Machine-learning estimates, not calculations

According to estimated r2SCAN+rVV10, trigonal Co$_2$AlSi$_2$(0001) on top of cubic KBr(100) (remark: this method failed a lab check: work of separation) has an ideal work of separation (W$_{sep}$) of 0.36 J m⁻².